Surrogate-model predictions

Crystal & Symmetry & Case & Theory & Result \\
\hline
MgO & Fm-3m & Ti_Mg-Ti_Mg pair & ML-estimated HSE06 & defect-pair binding energy for Ti_Mg(+2) + Ti_Mg(+2) → Ti_Mg–Ti_Mg(+4) -1.71 eV \\
YF3 & Pnma & As_F-V_F pair in charge state +1, orthorhombic & ML-predicted HSE06 & hopping barrier for long-range diffusion 2.08 eV \\